To the reader: each result here is what a machine-learned model estimates the named functional would give, not a calculation or measurement. Some random noise has been added.

For a system consisting of Si (Fd-3m) with a substitutional Re atom sitting right next to the As_Si substitutional defect (remark: all defects neutral), the surrogate HSE06 defect-pair binding energy is 1.2 eV.
In the surrogate HSE06 description of an extra Au atom between lattice sites and a single La atom replacing Ge in adjacent positions in the SiGe, ordered as zinc blende (the real alloy is random) lattice, the pair dissociation energy (energy needed to split the neutral pair into isolated neutral defects) is about 2.4 eV.
For a complex of the Ru-on-Ge substitution and substitutional Zr at nearest-neighbour separation in germanium (remark: all defects neutral), the binding energy expected from surrogate HSE06 is 1.5 eV.
Within surrogate HSE06, the neutral-pair binding energy for an extra Fe atom between lattice sites with one vanadium atom in place of a host Si atom as its nearest neighbour in SiGe comes to 1.2 eV.
Based on surrogate HSE06, the neutral complex binding energy for a single Zn atom replacing Si in the first coordination shell of an extra Ni atom between lattice sites in SiGe, ordered as zinc blende (the real alloy is random) is estimated at about 1.46 eV.
With surrogate HSE06, the neutral binding energy (referenced to the two isolated neutral defects, positive if pairing is favoured) for H at an interstitial site adjacent to Cl on a host lattice site in Si is about 2.4 eV.
For reference, the surrogate HSE06 neutral-state binding energy for W substituting for Ge directly beside Br occupying one Si site in SiGe (F-43m) is 1.7 eV.
We consider substitutional Cr on the Si site and Cd occupying one Si site in adjacent positions in the SiGe, ordered as zinc blende (the real alloy is random) lattice, for which the surrogate HSE06 pairing energy (isolated neutral defects minus neutral pair, positive if bound) is about 0.39 eV.
Within surrogate HSE06, the pair dissociation energy (energy needed to split the neutral pair into isolated neutral defects) for the H_Ge substitutional defect paired with substitutional Sb on the Ge site at nearest-neighbour distance in Ge (Fd-3m) comes to 1.6 eV.
[surrogate HSE06] The neutral complex binding energy for the first-neighbour pair formed by the Co_Ge substitutional defect and the Pt_Ge substitutional defect in Ge is -0.1 eV.
Q: What is the surrogate HSE06 pair dissociation energy (energy needed to split the neutral pair into isolated neutral defects) for SiGe containing vanadium at an interstitial site and the Fe interstitial as nearest neighbours? A: 1.3 eV.
For the first-neighbour pair formed by substitutional Sr on the Si site and Bi occupying one Si site in SiGe (remark: all defects neutral), the defect-defect binding energy at the surrogate HSE06 level of theory is about 1.7 eV.
In the surrogate HSE06 description of N occupying one Ge site immediately neighbouring a substitutional Sb atom in germanium, the binding energy (neutral pair relative to its separate neutral parts, positive if bound) is about 1.3 eV.
For a system consisting of one Cu atom in an interstitial position and one Zn atom in place of a host Si atom on neighbouring sites in SiGe, ordered as zinc blende (the real alloy is random), the surrogate HSE06 binding energy (drop in energy from two distant neutral defects to one neutral pair) is 1.93 eV.
